Machine-learning estimates, not calculations

According to estimated HSE06, the Ca-on-In substitution with the Be_Zn substitutional defect as its nearest neighbour in crystalline InGaZnO4, with Ga and Zn ordered in rows (remark: shallow levels aren't counted) has an energy of the 0/-1 transition above the valence band top of 0.73 eV.
At the ML-estimated HSE06 level, the Be_Ga-O_i complex in wurtzite GaN (remark: shallow levels aren't counted) shows a ε(0/-1) above the valence band maximum of 1.11 eV.